Estimated by a model fitted to DFT

orthorhombic Ag3PS4(010) grown on rhombohedral RbSmSe2(0001) by ML-predicted r²SCAN+rVV10 => work of separation 0.33 J/m²
orthorhombic Nb2C(201) grown on cubic LiGa(100) by ML-predicted r²SCAN+rVV10 => work of separation 2.96 J/m²
monoclinic LaNbO4(22-1) grown on orthorhombic Sr2PdO3(001) by ML-predicted r²SCAN+rVV10 => work of separation 1.07 J/m²
Cmc21 MoP2(010) on P63/mmc Pt2Si3(0001) by ML-predicted r²SCAN+rVV10 => work of separation 1.65 J/m²
Fm-3m HgPo(110) on Cmc21 Ag2GeS3(110) by ML-predicted r²SCAN+rVV10 (remark: this method failed a lab check: work of separation) => work of separation 0.71 J/m²
Pnma Ru2Si(100) on Fd-3m NdPt2(110) by ML-predicted r²SCAN+rVV10 => work of separation 3.94 J/m²
rhombohedral Sb(0001) grown on orthorhombic SiSe2(100) by ML-predicted r²SCAN+rVV10 (remark: this method failed a lab check: work of separation) => work of separation 0.18 J/m²
CuPd(110) on top of C49-structured ZrSi2(001) by ML-predicted r²SCAN+rVV10 (remark: this method has passed no lab check, and failed one on pairs that react) => work of separation 3.51 J/m²
Fm-3m TiN(100) on Pna21 ZnCl2(010) by ML-predicted r²SCAN+rVV10 (remark: this method failed a lab check: work of separation) => work of separation 0.69 J/m²
cubic Mo(110) grown on orthorhombic PdSi(011) by ML-predicted r²SCAN+rVV10 => work of separation 3.69 J/m²
cubic Ti3AlC(100) grown on orthorhombic BaPd(010) by ML-predicted r²SCAN+rVV10 => work of separation 1.19 J/m²
tetragonal BaO2(001) grown on tetragonal AuI(001) by ML-predicted r²SCAN+rVV10 => work of separation 0.28 J/m²